| compound | functional | remark | V$_{th}$ shift [V] |
|---|---|---|---|
| stack with a mixed oxide of germanium (75%) and technetium (25%) between amorphous SiO$_{2}$ and amorphous HfO$_{2}$ | ML-DFT (r2SCAN) | a learned potential made the glass; this method failed a lab check; the HfO2 is largely crystalline | -0.177 |
| amorphous SiO2/HfO2 with an oxide layer of 75% Ca and 25% Na | ML-DFT (r2SCAN) | a learned potential made the glass; this method failed a lab check; the HfO2 is largely crystalline | -1.096 |
| amorphous SiO2/HfO2 with an oxide layer of Te | ML-DFT (r2SCAN) | a learned potential made the glass; this method failed a lab check; the HfO2 is largely crystalline | -0.913 |
| amorphous SiO$_{2}$/HfO$_{2}$ with a dipole layer of Ga oxide | ML-DFT (r2SCAN) | a learned potential made the glass; this method failed a lab check; the HfO2 is largely crystalline | 0.134 |